orthorhombic Nd5La3O8F4Cl4 in No. 35 was studied in ML-r2SCAN meta-GGA, where its electronic part of the relative permittivity at the r²SCAN level equals 3.69.
Within ML-r2SCAN meta-GGA, glassy Fe-Nb-B (35 at.% Nb and 9 at.% B, balance Fe) (remark: a learned potential made the glass) is found to have a ΔE_form of 0.10 eV per atom.
The (114) surface of Mg2InAsN4 in I41/amd was studied in ML-r2SCAN meta-GGA, where its E_vac − E_VBM equals 4.71 eV.
orthorhombic Sb2YMgTe5 in No. 36 was studied in ML-r²SCAN+rVV10, where its free-carrier plasma frequency equals 2.01 eV.
Within ML-r2SCAN meta-GGA, a (100)-oriented surface of monoclinic Ag2IrLa8 in No. 12 is found to have a γ_surf of 0.76 J m⁻².
Within ML-r²SCAN+rVV10, the 1L-ZrS2/Cu(100) interface is found to have a work of separation without relaxation of 1.27 J m⁻².
Within ML-HSE06 hybrid DFT, TaNbCoRhO8 in P-1 is found to have a predicted energy band gap of 2.09 eV.
Within ML-r2SCAN meta-GGA, a La2Sn5/InGaP2(110) Schottky contact is found to have a γ_int of 0.09 J m⁻².